Surrogate-model predictions

At the ML-predicted HSE06 level, Li on Ga's site next to interstitial F in monoclinic Ga2O3 shows a binding energy with pair and constituents neutral of 1.58 eV.
At the ML-predicted HSE06 level, the Sc_Al-O_i pair in θ-Al2O3 shows a binding energy of the neutral pair of 0.4 eV.
According to surrogate HSE06, a complex of a beryllium atom at an interstitial site and an extra, interstitial iron atom in diamond has a binding energy for all-neutral constituents of 1.6 eV.
According to ML-estimated HSE06, B on Hf's site next to interstitial Cu in monoclinic HfO2 (P21/c) has a pair binding energy at total charge +1 of 2.1 eV.
At the estimated HSE06 level, Cl on the O sublattice next to the Na_i defect in quartz-type GeO2 shows a binding energy for all-neutral constituents of 2.12 eV.
At the ML-HSE06 level, a complex of interstitial F and a Mn atom at an interstitial site in 2H-MoS2 (P63/mmc) shows a binding energy of the 0 complex of 0.61 eV.
At the ML-HSE06 level, a complex of a beryllium atom occupying a magnesium site and interstitial manganese in MgO (Fm-3m) shows a binding energy (positive if they attract) (Fermi level at mid-gap) of 1.41 eV.
At the ML-estimated HSE06 level, a complex of K at an interstitial site and a single Y atom replacing Al at nearest-neighbour separation in wurtzite AlN shows a binding energy (positive if they attract) (Y_Al(0) + K_i(-1) → Y_Al–K_i(-1)) of 0.59 eV.
According to ML-HSE06, Al on Hf's site next to Sr on Hf's site in HfZrO4 (Pc) (an ordered alloy) has an association energy for Al_Hf(-1) + Sr_Hf(0) → Al_Hf–Sr_Hf(-1) of 1.43 eV.
At the ML-estimated HSE06 level, a cobalt interstitial paired with a sodium atom at an interstitial site in hexagonal La2O3 shows a charge-neutral pair binding energy of 0.74 eV.
At the surrogate HSE06 level, Zn on Si's site next to interstitial vanadium (V, which isn't a vacancy) in α-quartz SiO2 (P3221) shows a binding energy of the complex (neutral pair from neutral constituents, energy cost of separating the pair) of 8.02 eV.
At the surrogate HSE06 level, a complex of a Ta_W substitution and interstitial nickel in 2H-WSe2 shows a binding energy evaluated at the valence band's top of 0.49 eV.
According to estimated HSE06, P on N's site next to interstitial C in wurtzite GaN (P63mc) has an energy released by the reaction P_N(0) + C_i(+1) → P_N–C_i(+1) of 0.43 eV.
According to estimated HSE06, interstitial Cu next to interstitial Si in diamond cubic Si has a binding energy associated with Cu_i(0) + Si_i(0) → Cu_i–Si_i(0) of 1.43 eV.
At the ML-HSE06 level, the Sc_Si-Zr_Si complex in β-Si3N4 shows a binding energy (positive if they attract) (Sc_Si(0) + Zr_Si(0) → Sc_Si–Zr_Si(0)) of 0.15 eV.
At the surrogate HSE06 level, Si on Ga's site next to interstitial Ni in zinc-blende GaAs shows a binding energy of the pair in charge state +1 of 0.1 eV.
According to surrogate HSE06, Na substituting for Ti immediately neighbouring the Mn-on-Sr substitution in tetragonal SrTiO3 has a neutral-state association energy of 1.43 eV.
According to ML-predicted HSE06, the H_i-Li_i complex in zinc-blende SiGe (F-43m) (an ordered alloy) has a binding energy (Fermi level at the valence band's top) of -0.19 eV.
According to surrogate HSE06, Ta on Zn's site next to interstitial N in wurtzite ZnO (P63mc) has a binding energy (positive if they attract) (between neutral defects) of 2.32 eV.
According to ML-predicted HSE06, a single Cd vacancy immediately neighbouring the Sn-on-Cd substitution in zinc-blende CdTe has a binding energy (positive if they attract) (Sn_Cd(0) + v_Cd(-2) → Sn_Cd–v_Cd(-2)) of 0.21 eV.
At the ML-HSE06 level, a nearest-neighbor pair of Ni substituting for Ca and a Ge atom occupying a Ca site in CaF2 (Fm-3m) shows a binding energy (positive if they attract) (Ge_Ca(-2) + Ni_Ca(-2) → Ge_Ca–Ni_Ca(-4)) of 0.24 eV.
According to ML-HSE06, Al at a Si site next to a Cu interstitial in 4H-SiC (P63mc) has a binding energy (positive if they attract) (between neutral defects) of 3.41 eV.
According to surrogate HSE06, Mg on B's site next to Re on B's site in h-BN has a binding energy (positive if they attract) (Fermi level at the valence band's top) of 0.23 eV.
At the estimated HSE06 level, the Ca_Ga-O_i complex in zinc-blende GaSb shows a binding energy (positive if they attract) (Ca_Ga(-1) + O_i(0) → Ca_Ga–O_i(-1)) of 0.26 eV.